Surrogate-model predictions

| Formula | Method | Remark | Result |
|---|---|---|---|
| Ta2B(001) [I4/mcm]/K(100) [Im-3m] junction | estimated r²SCAN+rVV10 | - | interface separation energy 1.14 J m⁻² |
| MgAu(111) [Pm-3m]/RbLuS2(10-14) [R-3m] junction | estimated r²SCAN+rVV10 | this method failed a lab check: work of separation | interface separation energy 0.75 J m⁻² |
| V3Sn(100) [Pm-3n]/MoSi2(001) [I4/mmm] junction | estimated r²SCAN+rVV10 | - | interface separation energy 3.59 J m⁻² |
| CdGeAs2(110) [I-42d]/LaScO3(100) [Pnma] junction | estimated r²SCAN+rVV10 | - | interface separation energy 1.14 J m⁻² |
| P6/mmm BaAg5(0001) on Pm-3m YPd3(100) | estimated r²SCAN+rVV10 | - | interface separation energy 2.74 J m⁻² |
| CaSnO3(010) [Pnma]/MgGeP2(001) [I-42d] junction | estimated r²SCAN+rVV10 | - | interface separation energy 2.27 J m⁻² |
| Fd-3m Si(111) on Fd-3m Ge(100) | estimated r²SCAN+rVV10 | - | interface separation energy 2.09 J m⁻² |
| ThP(100) [Fm-3m]/Y3Ge4(001) [Cmcm] junction | estimated r²SCAN+rVV10 | - | interface separation energy 1.34 J m⁻² |
| P63/mcm Zr5Ge3(0001) on R-3m Bi2Se3(0001) | estimated r²SCAN+rVV10 | this method failed a lab check: work of separation | interface separation energy 2.52 J m⁻² |
| Co2FeSi(110) [Fm-3m]/NbP(001) [I41md] junction | estimated r²SCAN+rVV10 | - | interface separation energy 4.5 J m⁻² |
| TiSi(110) [Pnma]/Bi4Ge3O12(110) [I-43d] junction | estimated r²SCAN+rVV10 | this method failed a lab check: work of separation | interface separation energy 1.86 J m⁻² |
| GaN(100) [F-43m]/MgB4(100) [Pnma] junction | estimated r²SCAN+rVV10 | - | interface separation energy 2.69 J m⁻² |
| Al(111)/SnO2(101) | estimated r²SCAN+rVV10 | this method failed a lab check: a work of adhesion's change between two substrates | work of interfacial separation per unit area 3.51 J m⁻² |
| Co(111) [Fm-3m]/TaRu(111) [P4/mmm] junction | estimated r²SCAN+rVV10 | - | interface separation energy 4.28 J m⁻² |
| Mo(111) [Im-3m]/LaAlO3(01-12) [R-3c] junction | estimated r²SCAN+rVV10 | this method failed a lab check: work of separation | interface separation energy 1.84 J m⁻² |
| Ti2GaN(0001) [P63/mmc]/Ba3MgNb2O9(0001) [P-3m1] junction | estimated r²SCAN+rVV10 | this method failed a lab check: work of separation | interface separation energy 1.9 J m⁻² |
| SrHg(100) [Pm-3m]/HfPdSn(100) [F-43m] junction | estimated r²SCAN+rVV10 | this method failed a lab check: work of separation | interface separation energy 1.87 J m⁻² |
| TaAs2(10-1) [C2/m]/NaH(100) [Fm-3m] junction | estimated r²SCAN+rVV10 | this method failed a lab check: work of separation | interface separation energy 0.39 J m⁻² |
| MoB2(10-14) [R-3m]/TmMg(100) [Pm-3m] junction | estimated r²SCAN+rVV10 | - | interface separation energy 3.34 J m⁻² |
| Mo3B2(201) [P4/mbm]/W(110) [Im-3m] junction | estimated r²SCAN+rVV10 | - | interface separation energy 5.37 J m⁻² |
| P63/mmc Sr(10-11) on Pnma GeSe(100) | estimated r²SCAN+rVV10 | this method failed a lab check: work of separation | interface separation energy 1.28 J m⁻² |
| P21/m Pt6Si5(001) on Pm-3m LaB6(111) | estimated r²SCAN+rVV10 | - | interface separation energy 2.33 J m⁻² |
| IrGe(011) [Pnma]/CaCN2(01-12) [R-3m] junction | estimated r²SCAN+rVV10 | this method failed a lab check: work of separation | interface separation energy 1.05 J m⁻² |
| Fm-3m Ni(100) on P42/mnm SnO2(100) | estimated r²SCAN+rVV10 | this method failed a lab check: work of separation | interface separation energy 2.01 J m⁻² |
| I4/mcm Hf2Ge(101) on I41/amd Sn(101) | estimated r²SCAN+rVV10 | - | interface separation energy 2.43 J m⁻² |
| YPt3(111) [Pm-3m]/SrMg2N2(0001) [P-3m1] junction | estimated r²SCAN+rVV10 | this method failed a lab check: work of separation | interface separation energy 1.86 J m⁻² |
| PbTiO3(100) [P4mm]/SrZn2As2(10-11) [P-3m1] junction | estimated r²SCAN+rVV10 | - | interface separation energy 1.22 J m⁻² |
| V3Ge(100) [Pm-3n]/SiO2(01-11) [P3221] junction | estimated r²SCAN+rVV10 | this method failed a lab check: work of separation | interface separation energy 2.14 J m⁻² |
| NiB(110) [Cmcm]/Al(111) [Fm-3m] junction | estimated r²SCAN+rVV10 | - | interface separation energy 3.09 J m⁻² |
| P6222 TaGe2(10-10) on P63/m Nb3S4(10-10) | estimated r²SCAN+rVV10 | - | interface separation energy 2.42 J m⁻² |
| Sb2Te(0001) [P-3m1]/BiTaO4(010) [Pnna] junction | estimated r²SCAN+rVV10 | this method failed a lab check: work of separation | interface separation energy 0.24 J m⁻² |
| NaInSe2(01-12) [R-3m]/KI(110) [Fm-3m] junction | estimated r²SCAN+rVV10 | - | interface separation energy 0.36 J m⁻² |